Learned estimates of DFT results for known or invented materials (not simulated directly)

At the ML-r2SCAN+rVV10 level, bilayer Nb₂NiTe₆ (remark: this method failed a lab check) shows a separation work of 0.356 J/m2.
At the ML-r2SCAN+rVV10 level, bilayer TaTe4I (remark: this method failed a lab check) shows a separation work of 0.289 J/m2.
At the ML-r2SCAN+rVV10 level, bilayer IrCu₂S₄ (remark: this method failed a lab check) shows a separation work of 0.460 J/m2.
At the ML-r2SCAN+rVV10 level, bilayer NaInCl4O12 (remark: this method failed a lab check) shows a separation work of 0.327 J/m2.
According to ML-r2SCAN+rVV10, bilayer AlS2 (remark: this method failed a lab check) has a separation work of 0.283 J/m2.
At the ML-r2SCAN+rVV10 level, bilayer NiTe (remark: this method failed a lab check) shows a separation work of 0.607 J/m2.
At the ML-r2SCAN+rVV10 level, bilayer Nb₂CoS₄ (remark: this method failed a lab check) shows a separation work of 0.379 J/m2.
At the ML-r2SCAN+rVV10 level, bilayer ThTe₂I₂ (remark: this method failed a lab check) shows a separation work of 0.214 J/m2.